Estimated by a model fitted to DFT

polar orthorhombic HfO2 (Pca21), pair made of a sodium interstitial and lithium substituting for hafnium (Na(i)–Li(Hf)) | ML-estimated HSE06 | binding energy (positive if they attract) (Li_Hf(0) + Na_i(+1) → Li_Hf–Na_i(+1)): 0.9 eV
cubic diamond (C), pair made of indium at a substitutional site and gold at a substitutional site (InC–AuC) | ML-HSE06 | binding energy (positive if they attract) (Au_C(+1) + In_C(+1) → Au_C–In_C(+2)): 4.45 eV
diamond cubic Si (Fd-3m), interstitial Si next to interstitial Si | ML-predicted HSE06 (remark: shallow levels aren't counted) | transition level above valence band (+1/0): 0.37 eV
monoclinic ZrO2 (P21/c), pair made of a beryllium interstitial and fluorine substituting for oxygen (Be(i)–F(O)) | ML-predicted HSE06 | binding energy (positive if they attract) (F_O(0) + Be_i(-1) → F_O–Be_i(-1)): 0.61 eV
ordered zinc-blende GaInAs2 (P-4m2), interstitial silicon (Si(i)) diffusion, charge state 0 | ML-predicted HSE06 | migration barrier: 0.62 eV
ZnGaInO4 (P2/m), pair made of iodine substituting for oxygen and calcium substituting for gallium (IO–CaGa), alloy in an ordered configuration | estimated HSE06 | binding energy (positive if they attract) (Ca_Ga(0) + I_O(+2) → Ca_Ga–I_O(+2)): 1.5 eV
anatase TiO2, pair made of sulfur substituting for oxygen and aluminum substituting for titanium (SO–AlTi) | surrogate HSE06 | binding energy (positive if they attract) (Fermi level at the host's own trapped hole's level): 1.36 eV
bixbyite In2O3, pair made of phosphorus substituting for indium and carbon substituting for indium (PIn–CIn) | estimated HSE06 | binding energy (positive if they attract) (between neutral defects): 1.58 eV
HfSiO4 (I41/amd), pair made of a vanadium interstitial and titanium substituting for hafnium | ML-predicted HSE06 (remark: shallow levels aren't counted) | transition level above valence band (-2/-3): 6.9 eV
alpha-Al2O3 (R-3c), pair made of antimony substituting for aluminum and magnesium substituting for aluminum (SbAl–MgAl) | ML-HSE06 | binding energy (positive if they attract) (Mg_Al(-1) + Sb_Al(-2) → Mg_Al–Sb_Al(-3)): -0.58 eV
zinc-blende ZnSe (F-43m), interstitial titanium (Ti(i)) diffusion, charge state +1 | surrogate r2SCAN | migration barrier: 1.28 eV
zinc-blende InP (F-43m), interstitial carbon (C(i)) diffusion, charge state +4 | ML-r2SCAN | migration barrier: 1.71 eV
ZrHfO4 (Pc), pair made of a lithium interstitial and magnesium substituting for hafnium (Li(i)–Mg(Hf)), alloy in an ordered configuration | ML-predicted HSE06 | binding energy (positive if they attract) (Mg_Hf(0) + Li_i(+1) → Mg_Hf–Li_i(+1)): 0.7 eV
tetragonal SnO (P4/nmm), interstitial sulfur (S(i)) diffusion, charge state 0 | ML-predicted r2SCAN | migration barrier: 0.71 eV
beta-Ga2O3 (C2/m), I on O's site next to Si on Ga's site | surrogate HSE06 | binding energy (positive if they attract) (I_O(+2) + Si_Ga(+1) → I_O–Si_Ga(+3)): -1.1 eV
GaAs (F-43m), C migration by the vacancy mechanism, zinc-blende, on As's site, paired with a vacancy of As, charge 0 | ML-estimated r2SCAN | migration barrier: 2.6 eV
MgO (Fm-3m), Cd on Mg's site next to N on O's site | ML-estimated HSE06 | binding energy (positive if they attract) (Fermi level at the conduction band's bottom): 0.22 eV
low quartz (SiO2), pair made of a potassium interstitial and fluorine substituting for oxygen (K(i)–F(O)) | estimated HSE06 | binding energy (positive if they attract) (F_O(+1) + K_i(+1) → F_O–K_i(+2)): -0.86 eV
2H-AlN, pair made of an oxygen interstitial and magnesium substituting for aluminum (O(i)–Mg(Al)) | estimated HSE06 | binding energy (positive if they attract) (between neutral defects): 0.99 eV
diamond-cubic Ge, pair made of a lithium interstitial and bismuth at a substitutional site (Li(i)–Bi(Ge)) | ML-estimated HSE06 | binding energy (positive if they attract) (Bi_Ge(+1) + Li_i(+1) + 2 e⁻ → Bi_Ge–Li_i(0)): 0.06 eV
bulk 2H-MoS2 (P63/mmc), interstitial niobium (Nb(i)) diffusion, charge state +2 | ML-predicted HSE06 | migration barrier: 1.58 eV
wurtzite ZnO (P63mc), Ag on Zn's site next to a vacancy of Zn | ML-estimated HSE06 | binding energy (positive if they attract) (Fermi level at the valence band's top): 0.58 eV
zinc-blende ZnS (F-43m), pair made of a potassium interstitial and phosphorus substituting for zinc (K(i)–P(Zn)) | ML-HSE06 | binding energy (positive if they attract) (Fermi level at the conduction band's bottom): 0.78 eV
zinc-blende ZnTe (F-43m), interstitial manganese (Mn(i)) diffusion, charge state +3 | ML-estimated HSE06 | migration barrier: 0.84 eV
2H-WS2, pair made of a cobalt interstitial and rhenium substituting for tungsten (Co(i)–Re(W)) | estimated HSE06 (remark: shallow levels aren't counted) | transition level above valence band (+1/0): 0.76 eV
rock-salt TaC (Fm-3m), vacancy-mediated copper diffusion on the carbon sublattice | ML-estimated r2SCAN | migration barrier: 4.11 eV
wurtzite GaN (P63mc), pair made of tellurium substituting for nitrogen and boron substituting for gallium (TeN–BGa) | ML-estimated HSE06 | binding energy (positive if they attract) (B_Ga(+1) + Te_N(+2) → B_Ga–Te_N(+3)): 1.41 eV
4H-SiC, pair made of bromine substituting for carbon and boron substituting for carbon (BrC–BC) | ML-predicted HSE06 | binding energy (positive if they attract) (Fermi level at mid-gap): 1.41 eV
hexagonal La2O3 (P-3m1), Sn on La's site next to interstitial H | surrogate HSE06 | binding energy (positive if they attract) (Sn_La(-3) + H_i(-1) → Sn_La–H_i(-4)): 0.12 eV
tetragonal TiSrO3 (I4/mcm), pair made of a hydrogen interstitial and phosphorus substituting for oxygen (H(i)–P(O)) | surrogate HSE06 (remark: shallow levels aren't counted) | transition level below conduction band (+4/+2): 1.54 eV
CdTe (F-43m), Sn migration by the interstitial mechanism, zinc-blende, charge 0 | ML-predicted r2SCAN | migration barrier: 0.66 eV
hexagonal BN, pair made of calcium substituting for boron and carbon substituting for nitrogen (CaB–CN) | ML-HSE06 (remark: shallow levels aren't counted) | transition level above valence band (+2/+1): 0.56 eV